Estimates for ideal, clean interfaces

## SnO₂(110)/LiBr(110)
ML-estimated r2SCAN+rVV10 results
work of separation: 0.86 J/m2

## cubic SrZrO₃(110)/HoAuSn(110)
ML-estimated r2SCAN+rVV10 results
work of separation: 1.55 J/m2

## β-Co(100)/Zr₃O(101̄1)
ML-estimated r2SCAN+rVV10 results
work of separation: 3.77 J/m2

## Rb₂O(111)/RuAl₂(001)
ML-estimated r2SCAN+rVV10 results
work of separation: 0.54 J/m2

## Fm-3m NbC(100) on P63/mmc WSe2(0001)
ML-estimated r2SCAN+rVV10 results
remark: this method failed a lab check: work of separation
work of separation: 0.61 J/m2

## HfIr₃(110)/NbGa₃(001)
ML-estimated r2SCAN+rVV10 results
work of separation: 4.69 J/m2

## P42/mnm MoO2(001) on Pm-3m CsPbF3(100)
ML-estimated r2SCAN+rVV10 results
remark: this method failed a lab check: work of separation
work of separation: 1.27 J/m2

## Ta₅N₆(101̄0)/KAlF₄(001)
ML-estimated r2SCAN+rVV10 results
remark: this method failed a lab check: work of separation
work of separation: 0.85 J/m2

## R-3m LiPb(01-12) on Pm-3m Pd3Sn(111)
ML-estimated r2SCAN+rVV10 results
work of separation: 1.73 J/m2

## I4/mmm NbGa3(101) on Cmce LaOS(110)
ML-estimated r2SCAN+rVV10 results
remark: this method failed a lab check: work of separation
work of separation: 1.76 J/m2

## PdTe(0001)/TaSb₂(001)
ML-estimated r2SCAN+rVV10 results
work of separation: 2.63 J/m2

## Fe₃Al₂Si₄(010)/CdZnTe₂(112) [zincblende (110)]
ML-estimated r2SCAN+rVV10 results
remark: this method failed a lab check: work of separation
work of separation: 1.33 J/m2